ML-r2SCAN+rVV10 with HSE06 band edges gives Pm-3m CsCl(110) on R-3m Sr2NBr(10-14) a valence-band edge of CsCl above that of Sr2NBr of -3.52 eV.
ML-r2SCAN+U predicts that Nd2NiO4 (Cmce, No. 64) (remark: 4f levels left out) has an estimated bandgap energy of 2.57 eV.
ML-r2SCAN+rVV10 predicts that monolayer GaSe on graphite has an ideal work of separation (unrelaxed) of 0.28 J/m².
ML-DFT (r2SCAN) gives KPaV2O8 (P-3m1) (at 300 K) a k_L (no isotope scattering) of 1.32 W/(m K).
ML-r2SCAN+rVV10 with HSE06 band edges predicts that the CdAs2O6 (10-10)/InSe (0001) [P63/mmc] heterojunction has a valence-band edge of CdAs2O6 above that of InSe of -4.10 eV.
an ML model of a dielectric-dependent hybrid with spin–orbit coupling gives BaSnO3/Ba0.5Pb0.5HfO3 on SrZr0.75Ti0.25O3(001) (remark: this method failed a lab check) a conduction-band edge of Ba0.5Pb0.5HfO3 above that of BaSnO3 of 1.82 eV.
ML-r2SCAN with HSE06 band edges predicts that Sc at the Mg position (ScMg) in MgSiO3 (C2/c, No. 15) (remark: further charges may be stable) has an E(0/1+) - E_VBM of 5.70 eV.
ML-GW (G0W0 from r2SCAN) gives Cr3Ga3Te2WO18 (P42nm) an estimated bandgap energy of 2.28 eV.